All results below come from a machine-learned surrogate that estimates what the named method would give; none is a calculation or measurement. Some random noise has been added.

For an extra Nb atom between lattice sites located at the Si(111)/ZrGe boundary (remark: an idealized interface), the segregation energy (energy change on moving the dopant from inside the semiconductor to its most stable interface site) at the ML-estimated r2SCAN level of theory is -1.8 eV.
The predicted relaxed separation work for Pb(001)/lithium niobate-type LiNbO3(11-20) with H at a dose of 4.9e14 cm^-2 between film and substrate (remark: this method failed a lab check: a work of adhesion's change between two substrates), using ML-estimated r2SCAN+rVV10, is 0.5 J/m².
For a single Ga vacancy and the Mn-on-Ga substitution in adjacent positions in the InGaAs2 (P-4m2) lattice, the ML-estimated HSE06 pair binding energy (energy of the isolated neutral defects minus that of the neutral pair) is 0.8 eV.
The short answer is that the ML-estimated HSE06 pair binding energy for the Si-on-Se substitution immediately neighbouring an added C atom on top of the layer in monolayer WSe2 (remark: all defects neutral) is 2.75 eV.
The short answer is that the ML-estimated HSE06 neutral complex binding energy for Ti at a site normally held by Ge adjacent to Ba at a site normally held by Ge in rutile GeO2 is 0.6 eV.
If ML-estimated r2SCAN is used for the Ta(110)/wurtzite-type BeO(11-20) interface after the addition of 9.0e14 atoms/cm² of P (remark: not checked against measurements), the resulting relaxed work of separation (impurity left on the energetically preferred surface) is 0.1 J/m2.
Question: For the Cu(111)/ZnTiO3(0001) (ilmenite structure) stack with 0.62 ML of H between the layers (remark: this method failed a lab check: a work of adhesion's change between two substrates), what is the relaxed separation work in ML-estimated r2SCAN+rVV10? Answer: about 0.7 J/m2.
The entry for the first-neighbour pair formed by substitutional Cd on the Ga site and H at an interstitial site in GaP records the ML-estimated HSE06 binding energy (cost of moving the two defects far apart, all species neutral) as 2.5 eV.
